monoclinic calcium metaphosphate [Cc], N replacing O
functional: ML-r2SCAN with HSE06 band edges
remark: further charges may be stable
acceptor level (0/-) above Ev: 2.54 eV

orthorhombic O4 Pb1 Ti1 [Cmm2]
functional: ML-r²SCAN
bulk modulus B0: 168 GPa